Estimates, from a fitted model

ML-estimated dielectric constant ε_∞
CaHo$_3$Br$_{11}$, 3.45
K$_{0.75}$Cs$_{0.25}$Cd$_4$As$_3$, 12.1
Co$_6$SiO$_{11}$, 6.9
Nd$_{0.28}$In$_{0.036}$Al$_{0.004}$Ga$_{0.68}$N, 5.8
Ba$_3$CuPtO$_6$ (R$\bar{3}$c), 4.65
Mg$_{0.71}$Ge$_{0.29}$O, 3.77
NaMg$_4$(GaN$_2$)$_3$ (Im$\bar{3}$m), 4.61
La$_2$Te$_{0.1}$Se$_3$O$_{8.9}$, 3.62
MoBr6, 6.1
Na$_2$AlF$_5$, 1.73
Pb$_{0.52}$Sn$_{0.48}$Te, 39.6
CaAu2Cl1.6F6.4, 2.73
Nd$_3$BiO$_6$, 4.71
CsBeAs, 6.5
NaGa$_7$Fe$_2$Te$_{13}$, 8.9
NaAs, 8.4